Estimates, from a fitted model

Columns: ML-estimated maximum zone-centre phonon frequency [cm⁻¹]; ML-estimated volume per atom [Å³]; ML-estimated incompressibility [GPa]
CdH4TeO6: 2495 10.02 50
K1.99Na0.01O2 (Cmce, no. 64): 768 19.10 35
Ag2Cr2AlLi2C5: 1260 12.59 90
PtO5W (C2/c, no. 15): 918 12.00 120
InKAs2O7: 994 14.69 55
Tm3AlC: 399 21.5 90
La3ClO8: 938 14.96 100
ZnNb2Ca3O9: 811 12.11 150
PdO0.2C0.8: 1383 12.50 120
NbZrBr4: 301 27.2 22
Co4C60: 1564 8.83 150
InTlMn2Se4: 228 26.6 36
TiTm3Co4O12: 724 10.21 200
InNi2SbTe6: 219 26.6 42
GaHf3Si: 385 18.81 130
Ag0.94Cu0.06Cl: 153 21.5 42
Ag1.99K0.01MoO4: 870 14.36 75
FeNdBa2O5: 684 16.66 100
Rb3InAs2Pd3S11: 433 25.9 20
Ag3LaSb2: 155 23.4 67
PtCs2N2: 1073 26.7 27
CoAlNd2O6: 736 10.79 190
Ca6Se5O: 286 24.0 56
Bi0.54Se0.46: 159 29.8 45